Estimates for ideal, clean interfaces

| Crystal | Method | Remark | W_sep [J m⁻²] |
|---|---|---|---|
| P6/mmm ZrB2(10-11) on R-3c Ti2O3(0001) | surrogate r²SCAN+rVV10 | - | 2.62 |
| Pm-3m ScAl3(110) on Fm-3m NaCl(100) | surrogate r²SCAN+rVV10 | this method failed a lab check: work of separation | 0.46 |
| film of cubic TbZn(100) on hexagonal Zr(0001) | surrogate r²SCAN+rVV10 | - | 3.05 |
| film of tetragonal Nb4N5(100) on tetragonal TiSb2(101) | surrogate r²SCAN+rVV10 | - | 2.16 |
| film of hexagonal ZrNi3(0001) on cubic ZrRu(111) | surrogate r²SCAN+rVV10 | - | 4.05 |
| film of orthorhombic Nb2C(201) on hexagonal Dy(0001) | surrogate r²SCAN+rVV10 | - | 3.51 |
| film of hexagonal YCu5(10-10) on HfO2(010) (Pbca) | surrogate r²SCAN+rVV10 | this method failed a lab check: work of separation | 1.93 |
| film of tetragonal RuO2(100) on orthorhombic Nb2B3(111) | surrogate r²SCAN+rVV10 | - | 3.38 |